Rough figures, taken from calculations and perturbed at random

Q: What does approximate HSE06 give for a V_In vacancy in InGaZnO4 (space group P2/m) (an ordered alloy)?
A: The transition level above valence band (-2/-3) is 1.25 eV.

Q: What does approximate HSE06 give for Hf replacing a Zr atom beside a Ca_Zr substitution in monoclinic ZrO2 (space group P21/c) (remark: the host may rearrange around Ca_Zr–Hf_Zr(0); the host may rearrange around Ca_Zr(0))?
A: The stabilization energy of the pair in Ca_Zr(0) + Hf_Zr(0) → Ca_Zr–Hf_Zr(0) is -0.03 eV.